Predictions of a model fitted to DFT for possibly hypothetical materials (not calculations):

Q: What does an ML model of a dielectric-dependent hybrid with spin–orbit coupling give for the β-Ga₁.₅Al₀.₅O₃–β-In₀.₅Al₁.₅O₃ heterointerface (substrate: β-Al₀.₇₅Ga₁.₂₅O₃(001)) (remark: this method failed a lab check)?
A: The valence band offset (β-Al₀.₅Ga₁.₅O₃ relative to β-Al₁.₅In₀.₅O₃) is 0.20 eV.

Task: estimate the ML-r2SCAN result for the (11-1) surface of H23C22S2N9 (Cc).
Answer: valence band maximum below the vacuum level 5.39 eV

Q: What does ML-r2SCAN give for Hf₂C (P3̄m1)?
A: The shear modulus is 67 GPa.

Task: estimate the ML-r2SCAN result for the Ba impurity in Au at T = 900 K.
Answer: grain boundary segregation free energy -1.57 eV